To the reader: each result here is what a machine-learned model estimates the named functional would give, not a calculation or measurement. Some random noise has been added.

Applied to interstitial N and a single La atom replacing Ga on neighbouring sites in InGaZnO4 (P2/m), estimated HSE06 gives the neutral-state binding energy as 0.29 eV.
Applied to Mo(110) on rock salt-type LiF(001) with 7.9 atoms of Cl per square nanometre trapped beneath the film (remark: not checked against measurements), estimated r2SCAN gives the relaxed separation work (lower of the values for leaving the impurity on the film or on the substrate) as about 0.01 J/m².
For interstitial B attached to a monovacancy with four Te substituted in its first shell in Si (Fd-3m) (remark: all defects neutral), the interstitial trapping energy at the estimated HSE06 level of theory is 0.9 eV.
For P on the Si sublattice paired with Al occupying one Ge site at nearest-neighbour distance in SiGe (F-43m), the estimated HSE06 pairing energy (isolated neutral defects minus neutral pair, positive if bound) is 1.82 eV.
Estimated HSE06 binding energy for interstitial Nb in the first coordination shell of a single Be atom replacing La in LaAlO3 (remark: all defects neutral): 8.8 eV.
The table lists the estimated r2SCAN interfacial segregation energy (energy at the preferred interface site, taking the semiconductor interior as zero) for an interface between Ir (fcc) and SiGe(110) containing Te on a host lattice site (remark: an idealized interface) as -2.00 eV.
The estimated HSE06 functional places the neutral-pair binding energy (positive when the pair is more stable than its separate neutral parts) for Co at an interstitial site and Ru substituting for Al side by side in α-Al2O3 at 1.7 eV.
Within estimated r2SCAN, the segregation energy (final minus initial energy as the dopant leaves the semiconductor interior for the best interface site) for the Cl interstitial sitting between the CuAl film and the Si(001) surface (remark: an idealized interface) comes to -2.03 eV.
Within the estimated HSE06 approximation, the pair dissociation energy (energy needed to split the neutral pair into isolated neutral defects) for Sc substituting for Ge with an interstitial vanadium atom as its nearest neighbour in SiGe, ordered as zinc blende (the real alloy is random) takes the value 2.0 eV.
The estimated r2SCAN value of the segregation energy for the Ru/Si(111) heterointerface hosting a single F interstitial (remark: an idealized interface) is -1.2 eV.
As for the Cu3Au(111)/SrO(001) (rock salt structure) junction incorporating 2.3e14 atoms/cm² of F (remark: not checked against measurements), the relaxed film-substrate work of separation with estimated r2SCAN comes out at 0.6 J/m2.
Based on estimated r2SCAN+rVV10, the separation energy per unit area (after relaxation, impurity kept on the side that minimizes the energy) for In(101) bonded to Ti5Si3(10-10) (Mn5Si3 structure) with 1 ML of N in between (remark: this method has passed no lab check, and failed one on pairs that react) is estimated at 0.72 J/m2.
